Output of a DFT surrogate for possibly hypothetical materials

Compound; Space group; Theory; Width of hyperbolic range [eV]
LaPt2GaGe; P4/nmm; ML-r²SCAN; 0.000
La2Mg9SnGe3Pd4; P-4m2; ML-r²SCAN; 0.000
Ga4BiSeTe2; P2/m; ML-r²SCAN+rVV10; 0.000
Y2Pt4GeSi3; P-4m2; ML-r²SCAN; 0.000
CaV2P2; I4/mmm; ML-r²SCAN; 0.000
TaAl2VPt8; I4/mmm; ML-r²SCAN; 0.000
Ca3RhZn; Fmmm; ML-r²SCAN; 0.000
CaRu2IrC; P4/mmm; ML-r²SCAN; 0.000